Machine-learning estimates, not calculations

| formula | theory | remark | W_sep [J m-2] |
|---|---|---|---|
| film of hexagonal Pt2B (0001) on trigonal aluminum arsenate (0001) | estimated r²SCAN+rVV10 | this method failed a lab check: work of separation | 1 |
| film of cubic PrCd (111) on rhombohedral diyttrium carbide (0001) | estimated r²SCAN+rVV10 | - | 1.7 |
| film of hexagonal niobium nitride (10-10) on hexagonal yttrium disilicide (11-20) | estimated r²SCAN+rVV10 | - | 1.6 |
| film of monoclinic hafnium trisulfide (001) on orthorhombic calcium zirconate (001) | estimated r²SCAN+rVV10 | - | 0.4 |